These calculated values have been blurred a little, so none is exact

crystal  space group  system  functional  remark  result
GaP  -  Na_int(+1), zinc-blende  approximate HSE06  -  diffusion barrier (in all three dimensions) 1.47 eV
wurtzite BeO  -  Fe on interstitial sites [0], unpaired electrons: 2  approximate HSE06  -  kinetic barrier to long-range diffusion (within the (0 0 1) plane) 0.25 eV
Al2O3  -  Mn atom at an interstitial site carrying total charge 0, θ-phase, unpaired electrons: 3  approximate HSE06  -  migration barrier (along [0 1 0]) 0.14 eV
GeO2  P3121  interstitial Cr [+3], α-quartz, unpaired electrons: 3  approximate r2SCAN  -  migration barrier (along [0 0 1]) 0.89 eV
SrTiO3  I4/mcm  Ru interstitial with charge +1, tetragonal, unpaired electrons: 1  approximate r2SCAN  The search reached its limit of time before it had tried every likely hop, so a lower path is likelier than usual; The lowest form's or the saddle's largest moves, in the smaller cell and then in HSE06, add up to over 0.8 Å, so HSE06's value is less sure  migration energy (in all three dimensions) 1.63 eV